Surrogate-model predictions

## Hf3Al3C5(0001) [P6_3/mmc] deposited on Ag2BaS2(0001) [P-3m1]
ML-estimated r2SCAN+rVV10 results
remark: this method failed a lab check: work of separation
ideal work of separation: 1.5 J m⁻²

## AgMg(110) on top of MoN(0001)
ML-estimated r2SCAN+rVV10 results
remark: this method has passed no lab check, and failed one on pairs that react
ideal work of separation: 2.6 J m⁻²

## Pb(111) [Fm-3m] deposited on KBiS2(11-20) [R-3m]
ML-estimated r2SCAN+rVV10 results
remark: this method failed a lab check: work of separation
ideal work of separation: 0.5 J m⁻²

## BaMoO3(100) [Pm-3m] deposited on SrNbO3(010) [Pnma]
ML-estimated r2SCAN+rVV10 results
ideal work of separation: 3.2 J m⁻²

## Ru(10-11) [P6_3/mmc] deposited on Co2FeAl(111) [Fm-3m]
ML-estimated r2SCAN+rVV10 results
ideal work of separation: 4.9 J m⁻²

## W(110) [Im-3m] deposited on SnS(100) [Pnma]
ML-estimated r2SCAN+rVV10 results
remark: this method failed a lab check: work of separation
ideal work of separation: 1.9 J m⁻²

## Cr3C2(001) [Pnma] deposited on Sr3P2O8(01-12) [R-3m]
ML-estimated r2SCAN+rVV10 results
remark: this method failed a lab check: work of separation
ideal work of separation: 1.3 J m⁻²

## I41/amd ScVO4(100) on P-421m BaS3(100)
ML-estimated r2SCAN+rVV10 results
ideal work of separation: 0.5 J m⁻²

## TaB2(0001) [P6/mmm] deposited on Cs2S3(010) [Cmc2_1]
ML-estimated r2SCAN+rVV10 results
remark: this method failed a lab check: work of separation
ideal work of separation: 0.5 J m⁻²

## Os(0001) [P6_3/mmc] deposited on Cr3C(001) [Pnma]
ML-estimated r2SCAN+rVV10 results
ideal work of separation: 6.5 J m⁻²

## PdTe(10-10) [P6_3/mmc] deposited on HfO2(100) [P4_2/nmc]
ML-estimated r2SCAN+rVV10 results
remark: this method failed a lab check: work of separation
ideal work of separation: 0.4 J m⁻²

## Fm-3m Na2S(111) on Fd-3m Si(111)
ML-estimated r2SCAN+rVV10 results
ideal work of separation: 0.7 J m⁻²

## NaErS2(10-14) [R-3m] deposited on K2Se3(010) [Cmc2_1]
ML-estimated r2SCAN+rVV10 results
ideal work of separation: 0.6 J m⁻²

## TaAs(101) [I4_1md] deposited on NbSe3(001) [P2_1/m]
ML-estimated r2SCAN+rVV10 results
ideal work of separation: 1.4 J m⁻²

## Hf5Si3(10-10) [P6_3/mcm] deposited on TiSi2(021) [Cmcm]
ML-estimated r2SCAN+rVV10 results
ideal work of separation: 3.7 J m⁻²

## Ru2Si(001) [Pnma] deposited on HfSi(110) [Pnma]
ML-estimated r2SCAN+rVV10 results
ideal work of separation: 4.5 J m⁻²

## Co2Al9(001) [P2_1/c] deposited on CuAlS2(110) [I-42d]
ML-estimated r2SCAN+rVV10 results
remark: this method failed a lab check: work of separation
ideal work of separation: 1.2 J m⁻²

## Al(001) on TiSi-ended Ti5Si3(10−11) (Mn5Si3 structure)
ML-estimated r2SCAN+rVV10 results
remark: this method has passed no lab check, and failed one on pairs that react
ideal work of separation: 2.8 J m⁻²

## WTe2(001) [Pmn2_1] deposited on AgGaSe2(103) [I-42d]
ML-estimated r2SCAN+rVV10 results
remark: this method failed a lab check: work of separation
ideal work of separation: 0.2 J m⁻²

## DyH2(111) [Fm-3m] deposited on SmRh(111) [Pm-3m]
ML-estimated r2SCAN+rVV10 results
ideal work of separation: 2.1 J m⁻²

## Pnma ZrGe(110) on P-4m2 AlInP2(001) [zincblende (100)]
ML-estimated r2SCAN+rVV10 results
remark: this method failed a lab check: work of separation
ideal work of separation: 1.5 J m⁻²

## Ir4Si5(100) [P2_1/m] deposited on Ir(111) [Fm-3m]
ML-estimated r2SCAN+rVV10 results
ideal work of separation: 3.7 J m⁻²

## Fd-3m C(111) on Fm-3m PbSe(100)
ML-estimated r2SCAN+rVV10 results
ideal work of separation: 2.2 J m⁻²

## P6/mmm VB2(10-11) on R-3m RbTmS2(0001)
ML-estimated r2SCAN+rVV10 results
remark: this method failed a lab check: work of separation
ideal work of separation: 0.4 J m⁻²